However they are worded, all statements below give machine-learned estimates of the named method's results, not calculations or measurements. Some random noise has been added.

The incremental binding energy (separate cluster and interstitial minus the combined complex, all neutral) that estimated HSE06 assigns to one Ta atom in an interstitial position held at a vacant site bordered by three Sb in substitutional positions in silicon is 2.2 eV.
In the estimated r2SCAN+rVV10 description of the Tl(0001)-on-anti-rutile-type Ti2N(110) interface carrying 10.5 atoms of O per square nanometre (remark: this method has passed no lab check, and failed one on pairs that react), the relaxed work of separation is about 0.64 J/m2.
The estimated r2SCAN number for the segregation energy (dopant energy at the best interface site minus that inside the semiconductor) of an interstitial Ag atom at the Si(111) face beneath a layer of Hf5Ge3 (remark: an idealized interface) is about -2.32 eV.
Going by estimated HSE06, the pair binding energy for the vanadium-on-Mo substitution with one Te atom in place of a host Se atom as its nearest neighbour in monolayer MoSe2 (remark: all defects neutral) should be about 0.5 eV.
Evaluating the best-site segregation energy (interface minus semiconductor interior) for substitutional Sn at the buried interface of PtSn-covered Si(111) (remark: an idealized interface) with estimated r2SCAN gives about -0.6 eV.
The trapping energy (energy released when the neutral cluster binds one more neutral interstitial) that estimated HSE06 assigns to Ge (Fd-3m) containing S at an interstitial site attached to the dopant-decorated vacancy Sb4V is 0.5 eV.
For P on a host lattice site in the interfacial region of YZn3/Si(110) (remark: an idealized interface), we find the estimated r2SCAN segregation energy per dopant atom to be about -1.09 eV.
The table lists the estimated r2SCAN+rVV10 relaxed work of separation (impurity left on the energetically preferred surface) for Ag(111)/Ti-ended Ti2AlC(0001) (211 MAX structure) with 9.3e14 atoms/cm² of S between film and substrate (remark: this method has passed no lab check, and failed one on pairs that react) as about 1.1 J/m².
For the association energy (energy released on pairing, with all species neutral) for substitutional Na on the Al site and Se on the O sublattice on neighbouring sites in Al2O3 (R-3c), the estimated HSE06 value is 1.0 eV.
Q: What is the estimated r2SCAN bulk-to-interface transfer energy (dopant energy at the best interface site minus that in the semiconductor) for interstitial Hf at the boundary between SiGe(110) and a film of Zr5Ge3 (remark: an idealized interface)? A: -2.7 eV.
Turning to the Rh(001)/rhombohedral trifluoride-type AlF3(10-10) interface after the addition of a sheet density of 1.3e15 H atoms per cm² (remark: this method failed a lab check: a work of adhesion's change between two substrates), the estimated r2SCAN+rVV10 work of separation (relaxed, with the impurity staying on whichever surface gives the lower energy) amounts to 0.31 J/m².
For a dopant-vacancy complex of composition As3SnV in silicon (remark: all defects neutral), the total vacancy-dopant binding energy expected from estimated HSE06 is 5.7 eV.
If estimated r2SCAN is used for substitutional P on the Si site at an interface site in the amorphous Y0.8Al0.2O1.5/Si(001) stack (remark: an idealized interface; a learned potential made the glass), the resulting dopant segregation energy (best interface site relative to the semiconductor interior, negative if the interface is preferred) is -0.7 eV.
According to estimated r2SCAN+rVV10, the relaxed work of separation (impurity left on the energetically preferred surface) for Sn(100)/Sc-ended aluminium diboride-type ScB2(0001) with 1.1e15 atoms/cm² of B between film and substrate (remark: this method has passed no lab check, and failed one on pairs that react) equals 1.6 J/m².
The attachment energy (one extra neutral interstitial joining a neutral cluster, positive if bound) for the defect in silicon made by adding the W interstitial to a vacancy decorated with two N on adjacent substitutional sites, according to estimated HSE06, is 2.50 eV.
The dopant segregation energy (best interface site relative to the semiconductor interior, negative if the interface is preferred) that estimated r2SCAN assigns to one vanadium atom in an interstitial position at the buried interface of CaGe-covered SiGe(001) (remark: an idealized interface) is about -0.8 eV.
The estimated r2SCAN data give the energy of segregation (dopant at the optimal interface site minus dopant in the semiconductor) for a single C interstitial sitting between the Ga (α-gallium) film and the Si(001) surface (remark: an idealized interface) as -1.56 eV.
For one F atom in an interstitial position directly beside Mg occupying one Ge site in SiGe (remark: all defects neutral), the pairwise binding energy expected from estimated HSE06 is about 2.1 eV.
